the Re(0001)/monolayer HfSe₂ junction was studied in ML-r2SCAN+rVV10 with HSE06 band edges (remark: this method failed a lab check), where its φ_Bn equals 0.21 eV.
Within ML-r2SCAN+rVV10 with HSE06 band edges, monolayer WS2 on AuIn2(111) (remark: this method failed a lab check) is found to have a φ_Bn of 0.56 eV.